Estimated by a model fitted to DFT

## BaS3(001) [P-421m] deposited on CaO(100) [Fm-3m]
ML-estimated r2SCAN+rVV10 results
interface separation energy: 0.32 J/m²

## Ti5Si3(10-11) [P63/mcm] deposited on Co(111) [Fm-3m]
ML-estimated r2SCAN+rVV10 results
interface separation energy: 4.09 J/m²

## LaZn5(11-21) [P6/mmm] deposited on MgPd(110) [Pm-3m]
ML-estimated r2SCAN+rVV10 results
interface separation energy: 2.2 J/m²

## Cu2SnTe3(010) [Imm2] deposited on GeTe(111) [Fm-3m]
ML-estimated r2SCAN+rVV10 results
remark: this method failed a lab check: work of separation
interface separation energy: 0.37 J/m²

## ScSi(001) [Cmcm] deposited on TaN(10-10) [P-62m]
ML-estimated r2SCAN+rVV10 results
interface separation energy: 3.3 J/m²

## TbMg(100) [Pm-3m] deposited on CaTiO3(001) [Pnma]
ML-estimated r2SCAN+rVV10 results
remark: this method failed a lab check: work of separation
interface separation energy: 2.16 J/m²

## CdS(0001)A [P63mc] deposited on Rb2O(111) [Fm-3m]
ML-estimated r2SCAN+rVV10 results
interface separation energy: 0.47 J/m²

## Cu(110) [Fm-3m] deposited on WB2(0001) [P63/mmc]
ML-estimated r2SCAN+rVV10 results
interface separation energy: 4.21 J/m²

## Cu2O(111) [Pn-3m] deposited on FeAs2(010) [Pnnm]
ML-estimated r2SCAN+rVV10 results
interface separation energy: 1.64 J/m²

## Nb3Al2C(110) [P4132] deposited on AgBr(110) [Fm-3m]
ML-estimated r2SCAN+rVV10 results
remark: this method failed a lab check: work of separation
interface separation energy: 1.84 J/m²

## TiSi2(001) [Cmcm] deposited on Nb3Si2(100) [P4/mbm]
ML-estimated r2SCAN+rVV10 results
interface separation energy: 3.97 J/m²

## Ru(0001)/TaN-terminated Ta2N(−12−11) interface
ML-estimated r2SCAN+rVV10 results
remark: this method has passed no lab check, and failed one on pairs that react
work of interfacial separation per unit area: 5.04 J/m²